## CuPd(110) on CaO(110) (rock salt structure)
ML-r2SCAN+rVV10 results
remark: this method failed a lab check
ideal work of separation (W_sep): 1.7 J/m2

## fcc Pt (111) contact to cubic antiperovskite Ca3PN (110)
ML-r2SCAN+rVV10 with HSE06 band edges results
remark: this method failed a lab check
barrier height ΦBn: 1.6 eV

## LaAl2Co5OsPt3 (Cmcm)
ML-r²SCAN results
estimated band gap: 0.0 eV

## Ba5ZnAl4 (P4/mmm), (001) face
ML-r²SCAN results
Ead of O using r²SCAN: -2.1 eV

## InAlN (In content 12.5%)/In0.3125Al0.1875Ga0.5N heterojunction on a (10−10) GaN substrate
ML-HSE06 with spin–orbit coupling results
remark: this method failed a lab check
ΔEc (In0.3125Al0.1875Ga0.5N relative to In0.125Al0.875N): -1.1 eV

## CrPSe2S2 (C2/m), (51-1) face
ML-r2SCAN+rVV10 results
surface energy σ: 0.3 J/m2

## β-Al0.75In0.5Ga0.75O3/β-(Al0.625Ga0.375)2O3 heterojunction on a (001) β-Ga2O3 substrate
an ML model of a dielectric-dependent hybrid with spin–orbit coupling results
remark: this method failed a lab check
ΔEc (β-Al1.25Ga0.75O3 relative to β-Al0.75In0.5Ga0.75O3): 1.0 eV

## Hf3Sc4N8 (P-6m2), (0001) face
ML-r²SCAN results
vacuum work function: 5.0 eV

## SrPtTe (Pnma)
ML-r²SCAN results
remark: without LO-TO splitting
highest optical phonon frequency at Γ: 165 cm^-1

## Si23.9Y10.5La3O52N10.7 glass
ML-r²SCAN results
remark: a learned potential made the glass
formation energy per atom: -2.9 eV atom⁻¹

## Sr2Pt4Al3 (Cmce), (010) face
ML-r²SCAN results
Ead of Cl using r²SCAN: -2.4 eV

## NaSi6SbSe10S (C2/m)
ML-r2SCAN and r2SCAN+rVV10 results
εs: 7

## KTa0.5Sb0.5O3/PbHfO3 heterojunction on a (001) Ba0.5Pb0.5TiO3 substrate
an ML model of a dielectric-dependent hybrid with spin–orbit coupling results
remark: this method failed a lab check
ΔEc (PbHfO3 relative to KTa0.5Sb0.5O3): -0.7 eV

## Cu2Ca7O9 (P-1), (023) face, from the bulk band edges
ML-HSE06 results
ionization energy: 4.7 eV

## trigonal BeF2 (10-10) on fcc Cu (100)
ML-r2SCAN+rVV10 results
remark: this method failed a lab check
separation work: 0.9 J/m2

## Ca2TiIr4Si3 (P-4m2)
ML-r²SCAN results
ωp: 3.0 eV

## CaIn2Te4 (R-3m)
ML-HSE06+D3 results
estimated band gap: 0.7 eV

## BeB2O4 (P1)
ML-r²SCAN results
formation enthalpy: -2.7 eV atom⁻¹

## P4/nmm ZrS(001) on R-3m RbSmSe2(10-14)
ML-r2SCAN+rVV10 with HSE06 band edges results
remark: this method failed a lab check; 4f levels left out
barrier height ΦBn: 0.7 eV

## Al3BiW2O8 (P21/m)
ML-r2SCAN+U results
K0: 157 GPa

## Cd7ZnIn16H32 (C2/m), (10-1) surface
ML-r²SCAN results
surface energy σ: 0.2 J/m2

## AlFe on amorphous ZrO2 with 7 O/nm² between them
ML-r²SCAN results
remark: a learned potential made the glass
unrelaxed work of separation: 3.3 J/m2

## orthorhombic Zr3AlN (001) on Heusler Co2FeGa (110)
ML-r2SCAN+rVV10 results
remark: this method failed a lab check
separation work: 3.5 J/m2

## SrHfS3 (strontium hafnium sulfide) (Pnma), substitutional Na on the Sr site (Na_Sr)
an ML model of the study of a defect (r2SCAN, against HSE06's band edges) results
remark: further charges may be stable
ΔEf of the defect at midgap under optimal growth conditions for its formation: 0.4 eV

## Mg-Si-Sc-Al-O glass (cation ratio Mg:Si:Sc:Al = 56:36:4:4)
ML-r²SCAN results
remark: a learned potential made the glass
estimated band gap Eg including band-tail states: 4.2 eV

## Ba5Ge2N6 (C2/c), substitutional Al on the Ge site (Al_Ge)
an ML model of the study of a defect (r2SCAN, against HSE06's band edges) results
remark: further charges may be stable
ΔEf of the defect at midgap under optimal growth conditions for its formation: 0.7 eV

## PbHfBr6 (C2)
ML-HSE06 results
estimated band gap: 4.0 eV

## Y0.5Bi0.5LuO3/SrZrO3 on Ba0.5Pb0.5Sn0.5Ti0.5O3(001)
an ML model of a dielectric-dependent hybrid with spin–orbit coupling results
remark: this method failed a lab check
ΔEv (Y0.5Bi0.5LuO3 relative to SrZrO3): 1.5 eV

## (Tc,Po)Ox-inserted amorphous SiO2/HfO2 (inserted cations: 75% Tc, 25% Po)
ML-r²SCAN results
remark: a learned potential made the glass; this method failed a lab check; the HfO2 is largely crystalline
gate threshold voltage shift: -0.42 V

## BeCdSi2P4 (I-4), substitutional Li on the Cd site (Li_Cd)
ML-DD-RSH-CAM results
remark: further charges may be stable
(0/1−) defect level above the top of the valence band: 0.1 eV

## MgBe2S3 (Cc), substitutional Si on the S site (Si_S)
an ML model of the study of a defect (r2SCAN, against HSE06's band edges) results
remark: further charges may be stable
ΔEf of the defect at midgap under optimal growth conditions for its formation: 3.1 eV

## Mg2AlSbO6 (R3), at 300 K
ML-r²SCAN results
isotopically pure κph: 15 W m⁻¹ K⁻¹